These calculated values have been blurred a little, so none is exact

We ran approximate HSE on Mg on Hf's site next to Ti on Hf's site in HfO2 (Pca21) (remark: the host may rearrange around Mg_Hf–Ti_Hf(0); the host may rearrange around Mg_Hf(0)) and found that its binding energy (positive = bound) for (Mg_Hf–Ti_Hf)^{0} formed from Mg_Hf^{0} + Ti_Hf^{0} is 1.1 eV.